These calculated values have been blurred a little, so none is exact

α-quartz SiO2, Ga_Si-K_i pair / approximate HSE06 (remark: the host may rearrange around Ga_Si–K_i(-2); some electrons of Ga_Si–K_i(-2) may be the host's own; the host may rearrange around K_i(-1)) / binding energy (positive if they attract) (Fermi level at the conduction band's bottom): 0.05 eV
alpha-Al2O3 [R-3c], nearest-neighbor pair of a N_O substitution and Ga at an Al site / approximate HSE06 / binding energy of the complex formed via Ga_Al(0) + N_O(+1) → Ga_Al–N_O(+1): -0.04 eV
silicon, nearest-neighbour configuration of Pt occupying one Si site and a single C interstitial / approximate HSE06 (remark: Pt_Si–C_i can rearrange into a lower defect) / pair binding energy at total charge -1: 2.09 eV
BN, vacancy-assisted F on N sites (with V_N) with charge +3, hexagonal / approximate r2SCAN (remark: r2SCAN's barrier changed by -0.39 eV from the smaller supercell to the larger, so it may not be converged in the cell's size; The guest and the vacancy have formal charges of one sign, so they may repel, and be kept together only by the definition; At the highest saddle the closed shell isn't the lowest electronic state) / migration barrier (in all three dimensions): 4.33 eV
cubic Y2O3 [Ia-3], Zr on Y's site next to interstitial O / approximate HSE06 / transition level above valence band (+1/-1): 2.16 eV
wurtzite GaN, Fe on Ga's site next to interstitial Be / approximate HSE06 / complex binding energy with E_F at the conduction band's bottom: 1.8 eV
polar orthorhombic HfO2, Mg-on-Hf substitution directly beside Al at a site normally held by Hf / approximate HSE06 (remark: the host may rearrange around Al_Hf–Mg_Hf(-1); the host may rearrange around Mg_Hf(0)) / pair binding energy at total charge -1: 1.69 eV
zinc-blende InP [F-43m], indium vacancy beside silicon substituting for indium / approximate HSE06 (remark: Si_In–v_In(+1) can rearrange into a lower defect; the host may rearrange around Si_In–v_In(+1); Si_In–v_In can rearrange into a lower defect; v_In(0) can rearrange into a lower defect; the host may rearrange around v_In(0); v_In can rearrange into a lower defect) / energy gain upon Si_In(+1) + v_In(0) → Si_In–v_In(+1): 0.13 eV
bixbyite In2O3, F atom at an interstitial site beside substitutional C on the O sublattice / approximate HSE06 (remark: C_O–F_i(+2) can rearrange into a lower defect; at or just beyond a band edge in HSE06) / transition level above valence band (+2/0): 2.78 eV
β-Ga2O3 [C2/m], N on O's site next to Zn on Ga's site / approximate HSE06 / binding energy associated with N_O(+4) + Zn_Ga(-1) → N_O–Zn_Ga(+3): 1.9 eV
4H-SiC [P63mc], nitrogen on the carbon site beside magnesium substituting for silicon / approximate HSE06 / binding energy associated with Mg_Si(-1) + N_C(+1) → Mg_Si–N_C(0): 1.58 eV
monoclinic ZrO2, nearest-neighbour configuration of Sc occupying one Zr site and H at an interstitial site / approximate HSE06 / neutral binding energy: 5.11 eV
InGaZnO4 [P2/m], complex of Li substituting for Zn and a F_i interstitial, an ordered alloy / approximate HSE06 (remark: Li_Zn–F_i(0) can rearrange into a lower defect; Li_Zn–F_i can rearrange into a lower defect; F_i can rearrange into a lower defect) / energy lowering upon pairing, Li_Zn(0) + F_i(0) → Li_Zn–F_i(0): 0.46 eV
HfZrO4 [Pc], C at an O site next to Y on the Hf site, an ordered alloy / approximate HSE06 (remark: the host may rearrange around C_O–Y_Hf(+5); C_O–Y_Hf(+5) may not be converged; the host may rearrange around C_O–Y_Hf(+3)) / +5/+3 ionization level above the VBM: 2.43 eV
2H-MoS2, N on S's site / approximate HSE06 / ε(0/-1) referenced to the valence band edge: 0.32 eV
β-Si3N4 [P63/m], Si_N-Ti_Si pair / approximate HSE06 (remark: some electrons of Si_N–Ti_Si(-3) may be the host's own) / energy released by the reaction Si_N(-1) + Ti_Si(-2) → Si_N–Ti_Si(-3): -0.26 eV